Machine-learning estimates, not calculations

α-Pt2Si(101) on top of orthorhombic Pt3Ge2(100) by surrogate r²SCAN+rVV10 → work of separation 3.17 J/m²
orthorhombic PdSi(101) on top of hexagonal Hf5Ge3(0001) by surrogate r²SCAN+rVV10 → work of separation 3.28 J/m²
R3m NiS(11-20) on P6/mmm YSi2(10-10) by surrogate r²SCAN+rVV10 → work of separation 1.94 J/m²
MAX-phase Ti2GaN(0001) on top of hexagonal NbN(10-10) by surrogate r²SCAN+rVV10 → work of separation 4.96 J/m²
cubic LaSe(100) on top of tetragonal V3B2(201) by surrogate r²SCAN+rVV10 → work of separation 2.07 J/m²
Fm-3m BaS(100) on P213 RuSi(100) by surrogate r²SCAN+rVV10 → work of separation 1.62 J/m²
cubic LaMg2(100) on top of cubic ZrRh3(100) by surrogate r²SCAN+rVV10 → work of separation 3.76 J/m²
tetragonal NbP(103) on top of hexagonal Ru(10-10) by surrogate r²SCAN+rVV10 → work of separation 4.28 J/m²
rhombohedral RbHoO2(10-14) on top of monoclinic YTaO4(010) by surrogate r²SCAN+rVV10 → work of separation 0.97 J/m²
A15 Cr3Si(111) on top of orthorhombic Cu3Sn(021) by surrogate r²SCAN+rVV10 → work of separation 3.44 J/m²
Im-3m Mo(110) on Cmc21 Rb2Se3(010) by surrogate r²SCAN+rVV10 (remark: this method failed a lab check: work of separation) → work of separation 2.17 J/m²
P6/mmm ScB2(11-20) on Cmcm ZrSi2(001) by surrogate r²SCAN+rVV10 → work of separation 3.09 J/m²
rhombohedral Bi(0001) on top of antiperovskite Ti3AlN(110) by surrogate r²SCAN+rVV10 → work of separation 2.58 J/m²
tetragonal BaCu2O2(001) on top of monoclinic Al2O3(100) by surrogate r²SCAN+rVV10 → work of separation 0.93 J/m²
SnSe(010) [Cmcm] on top of hexagonal KSnAs(10-10) by surrogate r²SCAN+rVV10 → work of separation 0.51 J/m²
cubic Pd16S7(110) on top of fcc Pb(110) by surrogate r²SCAN+rVV10 → work of separation 2.21 J/m²
δ-NbN(100) on top of cubic TiPtSn(100) by surrogate r²SCAN+rVV10 (remark: this method failed a lab check: work of separation) → work of separation 1.83 J/m²
Ag(111) on top of rutile-structured SnO2(101) by surrogate r²SCAN+rVV10 (remark: this method failed a lab check: a work of adhesion's change between two substrates) → work of separation 1.29 J/m²
hexagonal MgB2(0001) on top of cubic ScPt(111) by surrogate r²SCAN+rVV10 → work of separation 4.08 J/m²
Pb(111) on N-ended TaN(10−12) (tungsten carbide structure) by surrogate r²SCAN+rVV10 (remark: this method has passed no lab check, and failed one on pairs that react) → work of separation 0.98 J/m²
trigonal CaMg2As2(0001) on top of trigonal CaO2H2(0001) by surrogate r²SCAN+rVV10 → work of separation 0.7 J/m²
AlB2-type YSi2(11-20) on top of antifluorite Ir2P(111) by surrogate r²SCAN+rVV10 → work of separation 3.41 J/m²
orthorhombic Nb2B3(010) on top of hexagonal Mg(0001) by surrogate r²SCAN+rVV10 → work of separation 2.67 J/m²
Y(0001) on top of zircon-structured YVO4(110) by surrogate r²SCAN+rVV10 (remark: this method failed a lab check: a work of adhesion's change between two substrates) → work of separation 2.17 J/m²
cubic NiMnSb(110) on top of orthorhombic SrGd2O4(001) by surrogate r²SCAN+rVV10 (remark: this method failed a lab check: work of separation) → work of separation 1.31 J/m²
hexagonal Ta4AlC3(0001) on top of rhombohedral Bi2GeTe4(0001) by surrogate r²SCAN+rVV10 (remark: this method failed a lab check: work of separation) → work of separation 2.06 J/m²
Heusler Co2MnGe(100) on top of cubic LaPt2(110) by surrogate r²SCAN+rVV10 → work of separation 3.49 J/m²
trigonal Ag2F(10-10) on top of cubic CuI(110) by surrogate r²SCAN+rVV10 (remark: this method failed a lab check: work of separation) → work of separation 0.58 J/m²
hexagonal MnSb(10-10) on top of rhombohedral NaInSe2(11-20) by surrogate r²SCAN+rVV10 (remark: this method failed a lab check: work of separation) → work of separation 0.9 J/m²
cubic Pd3Sn(111) on top of trigonal MgI2(0001) by surrogate r²SCAN+rVV10 (remark: this method failed a lab check: work of separation) → work of separation 0.39 J/m²
orthorhombic RuP2(001) on top of trigonal ThCu2P2(10-11) by surrogate r²SCAN+rVV10 → work of separation 1.74 J/m²
tetragonal Sn(110) on top of hexagonal NiAs(10-10) by surrogate r²SCAN+rVV10 → work of separation 1.38 J/m²